Surrogate-model predictions

Q: What does ML-r2SCAN+rVV10 give for the P6_3/mmc Ru (10-11)/Fm-3m CaO (100) interface (remark: this method failed a lab check: work of separation)?
A: The work of separation is 1.11 J/m².